Formula  Functional  Remark  E_c − E_F at the interface [eV]
orthorhombic BaCO₃(101) contacted by cubic ZrC(100)  ML-r²SCAN+rVV10 with HSE06 band edges  this method failed a lab check  2.47
orthorhombic Gd₃NbO₇(100) contacted by α-Th(111)  ML-r²SCAN+rVV10 with HSE06 band edges  this method failed a lab check; 4f levels left out  0.31
orthorhombic CaCl₂(010) contacted by rhombohedral PdCoO₂(0001)  ML-r²SCAN+rVV10 with HSE06 band edges  this method failed a lab check  3.14
Fm-3m NbN(100) on P63/mmc SrCuAs(10-10)  ML-r²SCAN+rVV10 with HSE06 band edges  this method failed a lab check  0.47
cubic MgAl₂O₄(100) contacted by bcc Nb(110), fit 2  ML-r²SCAN+rVV10 with HSE06 band edges  this method failed a lab check  2.55
X₁-La₂SiO₅(010) contacted by tetragonal CuAl₂(110)  ML-r²SCAN+rVV10 with HSE06 band edges  this method failed a lab check  1.85
hexagonal MoTe₂(0001) contacted by α-Al(100)  ML-r²SCAN+rVV10 with HSE06 band edges  this method failed a lab check  0.40
rhombohedral Bi₄Te₃(10-14) contacted by rock-salt GdSb(100)  ML-r²SCAN+rVV10 with HSE06 band edges  this method failed a lab check; 4f levels left out  0.08
hexagonal AlN(10-10) contacted by cubic LuMg(100)  ML-r²SCAN+rVV10 with HSE06 band edges  this method failed a lab check  2.27
Imm2 Cu2SnTe3(101) on Fdd2 Au2O3(010)  ML-r²SCAN+rVV10 with HSE06 band edges  this method failed a lab check  1.19
trigonal Pr₂O₂Se(0001) contacted by cubic LaRu₂(110)  ML-r²SCAN+rVV10 with HSE06 band edges  this method failed a lab check; 4f levels left out  0.97
tetragonal ZrO₂(101) contacted by fcc Cu(111)  ML-r²SCAN+rVV10 with HSE06 band edges  this method failed a lab check  1.68
orthorhombic La₄O₄Se₃(100) contacted by body-centered tetragonal In(110)  ML-r²SCAN+rVV10 with HSE06 band edges  this method failed a lab check  0.56
Cmcm LaRh(001) on R-3m AgScO2(01-12)  ML-r²SCAN+rVV10 with HSE06 band edges  this method failed a lab check  0.87
rhombohedral Bi₂Te₃(0001) contacted by hexagonal CrSb(10-10)  ML-r²SCAN+rVV10 with HSE06 band edges  this method failed a lab check  -0.56
monoclinic Al₂O₃(100) contacted by orthorhombic SrSn(111)  ML-r²SCAN+rVV10 with HSE06 band edges  this method failed a lab check  1.58
trigonal HfS₂(0001) contacted by fcc Cu(111)  ML-r²SCAN+rVV10 with HSE06 band edges  this method failed a lab check  0.22
TiO₂(100) [P4₂/mnm] contacted by α-MoB(001)  ML-r²SCAN+rVV10 with HSE06 band edges  this method failed a lab check  0.59
cubic SrZrO₃(100) contacted by cubic Fe(110), fit 4  ML-r²SCAN+rVV10 with HSE06 band edges  this method failed a lab check  1.62
monoclinic InNbO₄(110) contacted by cubic LaCd(100)  ML-r²SCAN+rVV10 with HSE06 band edges  this method failed a lab check  0.47
tetragonal BaSrTi₂O₆(110) [perovskite (100)] contacted by rhombohedral NiS(11-20)  ML-r²SCAN+rVV10 with HSE06 band edges  this method failed a lab check  1.14
trigonal CaMg₂N₂(0001) contacted by cubic TaN(100)  ML-r²SCAN+rVV10 with HSE06 band edges  this method failed a lab check  1.40
R-3m As(0001) on F-43m BeTe(110)  ML-r²SCAN+rVV10 with HSE06 band edges  this method failed a lab check  1.26
Fm-3m Pt(100) on P42/mnm SnO2(101)  ML-r²SCAN+rVV10 with HSE06 band edges  this method failed a lab check  0.50